We used a machine-learned model to estimate what the named method would give for every value below; these are not calculations or measurements. Some random noise has been added.

If you need the relaxed work of separation for Ni (001) on TiO₂ (110) (rutile structure) with a sheet density of 1.2e15 Al atoms per cm² trapped beneath the film (remark: this method failed a lab check: a work of adhesion's change between two substrates), surrogate r²SCAN+rVV10 gives 2.4 J m-2.
With exchange and correlation described by surrogate HSE06, the interstitial trapping energy (energy before capture minus energy after, neutral charge states throughout) for diamond cubic Si (Fd-3m) containing interstitial W attached to the dopant-decorated vacancy Zn4V is about 2.01 eV.
Note on the Cr (110)/LiTaO₃ (10-10) (lithium niobate type) stack with S at a coverage of 0.58 ML between the layers (remark: not checked against measurements): relaxed separation work with surrogate r2SCAN is 0.04 J m-2.
Q: What is the surrogate HSE06 binding energy (positive if they attract) (between neutral defects) for interstitial C next to interstitial Fe in zinc-blende SiGe (F-43m, an ordered alloy)? A: 1.7 eV.
In the case of the Sc_i defect sitting between the a-Nb₂O₅ film and the Si (001) surface (remark: an idealized interface; a learned potential made the glass), the segregation energy (minimum dopant energy over interface sites minus its energy within the semiconductor) from surrogate r2SCAN is -3.7 eV.
With the surrogate r2SCAN functional, the best-site segregation energy for interstitial Cr placed at the V₃Ge-on-Si (110) interface (remark: an idealized interface) works out to about -2.2 eV.
Evaluating the relaxed separation work (lower of the values for leaving the impurity on the film or on the substrate) for Fe (110) on PtCoO₂ (11-20) (delafossite type) with 0.38 ML of Si where the two meet (remark: not checked against measurements) with surrogate r2SCAN gives 2.7 J m-2.
The predicted relaxed work of separation for Ag (111) in contact with Al₂O₃ (0001) (corundum structure) across an interface containing 13.9 atoms of F per square nanometre (remark: this method failed a lab check: a work of adhesion's change between two substrates), using surrogate r²SCAN+rVV10, is about 2.10 J m-2.
Based on surrogate HSE06, the pairing energy (positive if bound) for neutral pair from neutral constituents for a Hf–Ni defect pair (Hf_i–Ni_i) in ferroelectric orthorhombic hafnium(IV) oxide is estimated at about 0.41 eV.
Estimated film-substrate work of separation (including relaxation, with the impurity remaining on the surface where it is more stable) for Ni (001) in contact with Ga₂O₃ (010) (β-gallia structure) across an interface containing H at 5.8 atoms per nm² (remark: this method failed a lab check: a work of adhesion's change between two substrates) (surrogate r²SCAN+rVV10): 2.1 J m-2.
System: interstitial Cl at the interface of a-Ti₀.₆Zn₀.₄O₁.₆ on SiGe (001) (remark: an idealized interface; a learned potential made the glass); functional: surrogate r2SCAN; dopant segregation energy (best interface site relative to the semiconductor interior, negative if the interface is preferred): about -4.0 eV.
Note that the surrogate r2SCAN interfacial segregation energy (energy at the preferred interface site, taking the semiconductor interior as zero) for an interstitial Nb atom at the boundary between Si (001) and a film of Ni₃Sn₄ (remark: an idealized interface) is about -2.0 eV.
Turning to an interface between GdSi and SiGe (110) containing one Se atom in place of a host Si atom (remark: an idealized interface), the surrogate r2SCAN minimum segregation energy (interface minus semiconductor interior, at the most favourable site) amounts to -4.40 eV.
For reference, the surrogate r2SCAN work of separation for the Sn (100)/ZrSiO₄ (101) (zircon type) boundary decorated with B impurities at 9.1e14 cm⁻² (remark: not checked against measurements) is about 0.4 J m-2.
Applied to interstitial Fe next to interstitial S in diamond-cubic Ge (Fd-3m), surrogate HSE06 gives the binding energy (positive if they attract) (between neutral defects) as 1.5 eV.
